Approximate values from a learned model for materials that may not exist:

1. ZrO2 covered by Sr3Cd: ML-r2SCAN meta-GGA (remark: a learned potential made the glass) unrelaxed work of separation 2.94 J/m²
2. ZnInGa8Ni10 [#123]: ML-r2SCAN meta-GGA plasma frequency 6.38 eV
3. amorphous hafnium aluminum oxynitride (Hf0.72Al0.28O0.744N0.744): ML-r2SCAN with HSE06's shift (remark: a learned potential made the glass; this method failed a lab check) estimated Tauc gap 3.42 eV
4. Na2LiCl3 [R3]: ML-HSE06 hybrid DFT electronic permittivity 2.38
5. Ba5Y [#38]: ML-r2SCAN+rVV10 formation energy 0.07 eV per atom
6. Ra2CeHfCl8 [#1]: ML-r2SCAN+U+rVV10 electron effective mass 21.5 electron masses
7. PtS(100) on top of CaS(100): ML-r2SCAN+rVV10 with HSE06 band edges valence offset (film less substrate) 1.40 eV
8. CrB2O6 [I-42m]: ML-r2SCAN+rVV10 electron effective mass 3.9 electron masses
9. LaRh2InSn [P4/nmm]: ML-r2SCAN meta-GGA plasma frequency 3.72 eV
10. amorphous Te0.65Ge0.23Si0.12: an ML model of a learned potential density 4.90 g/cm³
11. film of ScGe(010) on CoGe2(201): ML-r2SCAN+rVV10 (remark: this method failed a lab check) work of separation 2.30 J/m²
12. Y2TiS5 [Pnma]: ML-r2SCAN meta-GGA static dielectric constant 20.8